Q: What does ML-r2SCAN with HSE06 band edges give for substitutional strontium on the iron site (Sr_Fe) in FeMnSi4 (Cmce, No. 64) (remark: further charges may be stable)?
A: The (+1/0) donor level above the valence band is 0.65 eV.

Q: What does ML-HSE06 hybrid DFT give for MgSeO4·H2O (C2/c)?
A: The estimated E_gap is 5.98 eV.